{"formula": "orthorhombic BaSiO3(001) deposited on cubic In2O3(110)", "xc": "ML-r2SCAN+rVV10 with HSE06 band edges", "barrier height for holes going from BaSiO3 to In2O3 [eV]": -0.58}
{"formula": "cubic ZnAl2O4(100) deposited on tetragonal Cu2CdGeSe4(001)", "xc": "ML-r2SCAN+rVV10 with HSE06 band edges", "barrier height for holes going from ZnAl2O4 to Cu2CdGeSe4 [eV]": -3.10}
{"formula": "cubic MgS(100) deposited on cubic GaSb(110)", "xc": "ML-r2SCAN+rVV10 with HSE06 band edges", "barrier height for holes going from MgS to GaSb [eV]": -1.53}
{"formula": "tetragonal AlGaAs2(100) [zincblende (110)] deposited on cubic PbS(111)", "xc": "ML-r2SCAN+rVV10 with HSE06 band edges", "barrier height for holes going from AlGaAs2 to PbS [eV]": -0.67}
{"formula": "hexagonal BaNiO3(11-20) deposited on orthorhombic Ca2Si(100)", "xc": "ML-r2SCAN+rVV10 with HSE06 band edges", "barrier height for holes going from BaNiO3 to Ca2Si [eV]": -2.76}
{"formula": "rhombohedral KLaTe2(0001) deposited on rhombohedral CdCl2(0001)", "xc": "ML-r2SCAN+rVV10 with HSE06 band edges", "barrier height for holes going from KLaTe2 to CdCl2 [eV]": 5.04}
{"formula": "cubic GaSb(110) deposited on trigonal BaZnO2(01-12)", "xc": "ML-r2SCAN+rVV10 with HSE06 band edges", "barrier height for holes going from GaSb to BaZnO2 [eV]": 2.65}
{"formula": "monoclinic Cu2GeS3(010) deposited on rhombohedral YI3(0001)", "xc": "ML-r2SCAN+rVV10 with HSE06 band edges", "barrier height for holes going from Cu2GeS3 to YI3 [eV]": 1.05}
{"formula": "P-4m2 InGaAs2(100) [zincblende (110)] on P21/c SrBiO3(011)", "xc": "ML-r2SCAN+rVV10 with HSE06 band edges", "barrier height for holes going from InGaAs2 to SrBiO3 [eV]": 0.56}
{"formula": "tetragonal PdS(001) deposited on anti-Ruddlesden–Popper Ca4Bi2O(001)", "xc": "ML-r2SCAN+rVV10 with HSE06 band edges", "barrier height for holes going from PdS to Ca4Bi2O [eV]": -1.18}
{"formula": "tetragonal Pr2O2Te(103) deposited on cubic SrTiO3(100)", "xc": "ML-r2SCAN+rVV10 with HSE06 band edges", "remark": "4f levels left out", "barrier height for holes going from Pr2O2Te to SrTiO3 [eV]": 2.46}
{"formula": "F-43m LiZnP(110) on Cmcm SnSe(010)", "xc": "ML-r2SCAN+rVV10 with HSE06 band edges", "barrier height for holes going from LiZnP to SnSe [eV]": -0.07}
{"formula": "Fm-3m Li2Se(110) on F-43m ZnSe(110)", "xc": "ML-r2SCAN+rVV10 with HSE06 band edges", "barrier height for holes going from Li2Se to ZnSe [eV]": -0.56}
{"formula": "P2/c ZnWO4(010) on R-3c Al2O3(0001)", "xc": "ML-r2SCAN+rVV10 with HSE06 band edges", "barrier height for holes going from ZnWO4 to Al2O3 [eV]": -0.94}
{"formula": "rhombohedral GeSb2Te4(0001) deposited on trigonal CdAs2O6(10-10)", "xc": "ML-r2SCAN+rVV10 with HSE06 band edges", "barrier height for holes going from GeSb2Te4 to CdAs2O6 [eV]": 4.47}
{"formula": "tetragonal AlInAs2(112) [zincblende (110)] deposited on cubic BaSnO3(110)", "xc": "ML-r2SCAN+rVV10 with HSE06 band edges", "barrier height for holes going from AlInAs2 to BaSnO3 [eV]": 3.02}
{"formula": "Pnma ThS2(001) on P-62m NaO(0001)", "xc": "ML-r2SCAN+rVV10 with HSE06 band edges", "barrier height for holes going from ThS2 to NaO [eV]": 0.86}
{"formula": "orthorhombic Ba2ZnSb2(010) deposited on trirutile MgTa2O6(101)", "xc": "ML-r2SCAN+rVV10 with HSE06 band edges", "barrier height for holes going from Ba2ZnSb2 to MgTa2O6 [eV]": 3.92}
{"formula": "cubic CdSe(110) deposited on cubic ErNiSb(110)", "xc": "ML-r2SCAN+rVV10 with HSE06 band edges", "remark": "4f levels left out", "barrier height for holes going from CdSe to ErNiSb [eV]": -1.58}
{"formula": "tetragonal ZrO2(001) deposited on tetragonal CdSnP2(110)", "xc": "ML-r2SCAN+rVV10 with HSE06 band edges", "barrier height for holes going from ZrO2 to CdSnP2 [eV]": -3.30}
{"formula": "cubic BaSnO3(110) deposited on cubic KCl(100)", "xc": "ML-r2SCAN+rVV10 with HSE06 band edges", "barrier height for holes going from BaSnO3 to KCl [eV]": 0.56}
{"formula": "cubic ZnGa2O4(110) deposited on orthorhombic TlI(010)", "xc": "ML-r2SCAN+rVV10 with HSE06 band edges", "barrier height for holes going from ZnGa2O4 to TlI [eV]": -2.56}
{"formula": "cubic GeTe(111) deposited on tetragonal ZrO2(101)", "xc": "ML-r2SCAN+rVV10 with HSE06 band edges", "barrier height for holes going from GeTe to ZrO2 [eV]": 4.31}
{"formula": "pyrochlore Gd2Ti2O7(110) deposited on cubic Cu3TaSe4(110)", "xc": "ML-r2SCAN+rVV10 with HSE06 band edges", "remark": "4f levels left out", "barrier height for holes going from Gd2Ti2O7 to Cu3TaSe4 [eV]": -2.62}